Estimates for ideal, clean interfaces

Formula	Theory	Ideal work of separation [J m-2]
Cmcm Al2TiO5(010) on P3221 SiO2(01-11)	ML-r2SCAN+rVV10	1.7
orthorhombic SrSn(001) deposited on hcp Os(10-11)	ML-r2SCAN+rVV10	2.6